Estimates, from a fitted model

Columns: ML-estimated Vickers hardness H_V [gigapascals]; ML-estimated formation energy [eV/atom]
Ge₃Ti: 4.54 -0.34
WBa₃S₆: 2.30 -1.71
IrV₂: 7.1 -0.38
Yb2ZnBr8: 1.02 -1.76
Ni₂Cu: 2.22 -0.01
Mg₃P₅: 5.8 -0.56
Cd₀.₉Ca₀.₁O: 4.49 -1.50
Mg₅Co₄Ga₁₂La₅Si₆: 5.2 -0.52
Ti₀.₉Cr₀.₁N₀.₉₆: 22.6 -1.70
VO₄: 2.36 -1.52
IrTiNbHf: 5.4 -0.57
W7B3: 23.8 -0.22
ScN4: 4.34 -0.24
Sr₈Ga₄.₇Si₂₇Ge₁₄.₃: 6.0 -0.23
CsSm2AgSe4: 1.85 -1.68
Fe₆Yb: 4.11 -0.04